Learned estimates of DFT results for known or invented materials

ML-r2SCAN meta-GGA run on C7H8BrNO in P-1, T/K = 300 finished: heat capacity weighted anharmonic linewidth percent of frequency = 4.64
ML-r2SCAN+rVV10 run on Na6GdPu3I6Cl18 in C2/c finished: distance to the next conduction band of its spin = 0.02 eV
ML-r2SCAN meta-GGA run on CaThRhCu in R32 finished: reflectance (650 nm) = 50.5 %
ML-r2SCAN meta-GGA run on LaY5Ta2GeS11 in R3m finished: reflectance (dip in reflectance) = 21.0 %